All results below come from a machine-learned surrogate that estimates what the named method would give; none is a calculation or measurement. Some random noise has been added.

Next is the Nb_i defect at the plane of contact between Ni3Ge and Ge(001) (remark: an idealized interface), where ML-estimated r2SCAN puts the segregation energy (negative when the best interface site is more stable than a site inside the semiconductor) at about -2.66 eV.
In this work, the pair binding energy (energy of the isolated neutral defects minus that of the neutral pair) for SiGe containing a single Au interstitial and a single F atom replacing Ge as nearest neighbours at the ML-estimated HSE06 level is 3.67 eV.
If you need the pairwise binding energy for Zr occupying one Si site with Cd substituting for Si as its nearest neighbour in SiGe, ordered as zinc blende (the real alloy is random) (remark: all defects neutral), ML-estimated HSE06 gives about 0.7 eV.
Applied to one Mo atom in an interstitial position and Cu on the Sc sublattice side by side in bixbyite Sc2O3, ML-estimated HSE06 gives the complex binding energy (sum of the two neutral formation energies minus that of the neutral pair) as about 5.7 eV.
We report the ML-estimated r2SCAN interface segregation energy for In on the Si sublattice at the interface between CaPb3 (relaxed from COD 5910096) and Si(001) (remark: an idealized interface) as -1.70 eV.
The table lists the ML-estimated HSE06 binding energy for the product of the C_i defect falling into the O monovacancy in litharge-type SnO (remark: all defects neutral) as 1.58 eV.
The value we adopt for the ML-estimated r2SCAN interfacial dopant segregation energy of P on the Si sublattice at the Si(111) face beneath a layer of PdGe (remark: an idealized interface) is -0.7 eV.
ML-estimated r2SCAN segregation energy (final minus initial energy as the dopant leaves the semiconductor interior for the best interface site) for P substituting for Ge at the junction of Ni3Ge and Ge(110) (remark: an idealized interface): -1.4 eV.
ML-estimated r2SCAN dopant segregation energy (positive if the dopant prefers the semiconductor interior to every interface site) for N occupying one Ge site in the interfacial region of Ti5Si3/Ge(110) (remark: an idealized interface): -3.9 eV.
In the case of the vanadium interstitial trapped at a vacancy left by a missing Si atom in SiGe, ordered as zinc blende (the real alloy is random) (remark: all defects neutral), the pair binding energy from ML-estimated HSE06 is 2.58 eV.
